## Na0.5Ag0.5NbO3/KNb0.25Sb0.75O3 heterostructure, strained to NaNbO3 (001)
an ML model of a dielectric-dependent hybrid + spin-orbit coupling results
remark: this method failed a lab check
band offset VBM(first layer) − VBM(second layer): 1.43 eV

## amorphous Ge36S46Se18
ML-r2SCAN+rVV10 results
remark: a learned potential made the glass
Young's modulus E: 19.0 GPa

## amorphous Hf0.8Ho0.2O1.9 deposited on 4H-SiC
ML-r2SCAN with hybrid band edges results
remark: a learned potential made the glass; this method failed a lab check; 4f levels left out
electron barrier height: 0.74 eV

## melt-quenched amorphous Fe-B-Si (32 at.% B and 21 at.% Si, balance Fe)
ML-r²SCAN results
remark: a learned potential made the glass; the modulus is about 15% above a fully relaxed glass's
Young's modulus E: 208 GPa

## amorphous Sc42Ta39Hf19 oxide
ML-r2SCAN+rVV10 results
remark: a learned potential made the glass
energy of formation ΔE_f: -3.46 eV per atom

## stack of two CuPt2Te2O6F6 monolayers
ML-r2SCAN+rVV10 results
remark: this method failed a lab check
interlayer separation energy: 0.488 J m⁻²

## MgAl2SiN4 (I-42m), titanium atom occupying an aluminum lattice site (Ti_Al)
ML-HSE results
remark: further charges may be stable
ε(+/0) − E_v: 3.39 eV

## YScSe3 (R3m)
ML-HSE06 + spin-orbit coupling results
hole mass: 0.51 mₑ

## titanium carbide (100) on top of neodymium(III) sulfide (100)
ML-r2SCAN+rVV10 with HSE06 band edges results
remark: this method failed a lab check; 4f levels left out
electron injection barrier: -0.10 eV

## Cd3InFeO6 (Pm)
ML-r²SCAN results
r2SCAN electronic dielectric constant: 5.20

## CuRh5 (P4/mmm)
ML-r²SCAN results
plasma frequency ω_p: 6.83 eV

## zinc diarsenide (100) on top of tantalum(V) nitride (001)
ML-r2SCAN+rVV10 results
remark: this method failed a lab check
work of interfacial separation: 1.02 J m⁻²

## Sr6Al6In4GeAs15 (R3m)
ML-r²SCAN results
heat of formation: -0.83 eV per atom

## monolayer gallium selenide in contact with nickel monoaluminide (110)
ML-r2SCAN+rVV10 with HSE06 band edges results
remark: this method failed a lab check
electron injection barrier: 1.03 eV

## Ag2CuO4 (P2_1/c)
ML-r2SCAN+U results
effective mass of electrons: 1.76 mₑ

## Al2O3 (aluminum(III) oxide) (R-3c), hafnium atom occupying an aluminum lattice site (Hf_Al)
ML-PBE0 results
remark: further charges may be stable
ε(0/-) − E_v: 7.98 eV

## fcc aluminium, dilute Nb impurity
ML-r²SCAN results
solution energy relative to the elemental solute: -1.10 eV

## Cmcm ZrSi2(021) on Cmcm Sr3Sn2O7(100)
ML-r2SCAN+rVV10 with HSE06 band edges results
remark: this method failed a lab check
electron injection barrier: 0.19 eV

## La17GeSn6O36 (P1)
ML-r²SCAN results
estimated energy band gap: 1.65 eV

## SbVO5 (P2_1/c), neutral vacancy on the antimony sublattice (v_Sb), Sb-rich conditions
ML-r²SCAN results
E_f: 10.39 eV

## In0.8125Ga0.1875As0.875P0.125/Al0.875Ga0.125As heterostructure, strained to In0.75Al0.25As0.1875P0.8125 (001)
ML-HSE06 + spin-orbit coupling results
remark: this method failed a lab check
band offset VBM(first layer) − VBM(second layer): 0.45 eV

## La3AlSe3 (C2/m)
ML-r²SCAN results
bulk elastic modulus: 58 GPa

## Hg0.1875Mg0.8125S/In0.75Ga0.25P heterostructure, strained to GaAs (001)
ML-HSE06 + spin-orbit coupling results
remark: this method failed a lab check
band offset CBM(second layer) − CBM(first layer): -0.05 eV

## monolayer antimony telluride in contact with osmium(0001)
ML-r2SCAN+rVV10 with HSE06 band edges results
remark: this method failed a lab check
electron injection barrier: -0.22 eV